Values estimated by a neural network for possibly hypothetical materials (not calculations):

Formula, Symmetry, Case, Functional, Remark, Result
amorphous Sb0.36S0.35K0.15Ga0.14, -, -, ML-r2SCAN with HSE06's shift, a learned potential made the glass; this method failed a lab check, predicted optical band gap (Tauc) 0.94 eV
Ba2RhO4, I4/mmm, -, ML-DFT-r2SCAN, -, formation energy per atom -2.14 eV atom⁻¹
Ge in Cu at 800 K, -, -, ML-DFT-r2SCAN, -, free energy change per solute atom on segregation from the bulk to grain boundaries -0.38 eV
ZrUGa4Pb2Cl16, P21, -, ML-r2SCAN+rVV10, -, G 6.3 GPa
Hf2N2Cl, P2/c, (12-3) face, ML-DFT-PBEsol, -, work function 3.44 eV
Sc3OsC4, C2/m, -, ML-DFT-r2SCAN, without LO-TO splitting, top zone-centre optical mode 1139 1/cm
amorphous Ta0.6Al0.37In0.03O2.1, -, -, ML-r2SCAN+rVV10, a learned potential made the glass, ΔE_form -3.05 eV atom⁻¹
ScPd2Ga on top of AlGaN2(10-10), -, -, ML-DFT-r2SCAN, -, specific interfacial energy 0.44 J/m2
aluminum metaborate, P63/mmc, (10-11) face, ML-DFT-r2SCAN, -, surface formation energy 0.69 J/m2
amorphous Ge0.42Se0.33Ga0.25, -, -, ML-r2SCAN+rVV10, a learned potential made the glass, volumetric mass density 5.03 g/cm^3
amorphous La0.5Sn0.5O1.07N0.46 on 4H-SiC, -, -, ML-r2SCAN with hybrid band edges, a learned potential made the glass; this method failed a lab check, conduction band offset ΔE_c (positive if lower in the semiconductor) -1.01 eV
1L-WSe2 in contact with Pt(111), -, -, ML-r2SCAN+rVV10 with HSE06 band edges, this method failed a lab check, Schottky barrier to the conduction band 1.17 eV
Sr2LaIr8Ge6As2Bi, P4/mmm, -, ML-DFT-r2SCAN, -, G 60 GPa
Pt2O, P-3m1, (10-10) face, ML-DFT-r2SCAN, -, work function 5.98 eV
SiPRhO6, I4/mcm, -, ML-DFT-r2SCAN, -, effective hole mass 3.01 m_e
Pt(111) in contact with rutile-type GeO2(110), -, -, ML-r2SCAN+rVV10 with HSE06 band edges, -, Schottky barrier to the conduction band 0.97 eV
La8Ir4Pd, C2/m, -, ML-DFT-r2SCAN, -, ħω_p 2.34 eV
Li5Nb6As9O40, P2/c, -, ML-r2SCAN+rVV10, -, G 54 GPa
amorphous Al36Si25B21Ca18 oxide, -, -, ML-r2SCAN+rVV10, a learned potential made the glass, ΔE_form -3.06 eV atom⁻¹
Co4RhS8, Cmme, -, ML-DFT-r2SCAN, -, ħω_p 1.72 eV
LaMg3Bi3, R-3, lithium-on-magnesium substitution (Li_Mg), ML-DD-RSH-CAM, further charges may be stable, E(0/-1) - E_VBM 0.00 eV
Mg3HgO4, Cmmm, C on O's site, ML-DFT-HSE06, further charges may be stable, E(+1/0) - E_VBM 1.42 eV
Ti5Ge2Bi2, Cmce, (010) face, an ML model of the study of adsorption in HSE06+D4 (starting from r2SCAN's structures), -, E_ads of OH (HSE06+D4) -2.03 eV
Nd3Hf2Co14B4, P4mm, -, ML-DFT-PBEsol, -, formation energy per atom -0.34 eV atom⁻¹